Within ML-r²SCAN, a Ge3 Hf1 O9 Ra1(11-22) slab (P-6c2) is found to have a valence band maximum below the vacuum level of 6.2 eV.
Within ML-r²SCAN, a C14H6N6Se(210) slab (P1) is found to have a valence band maximum below the vacuum level of 5.8 eV.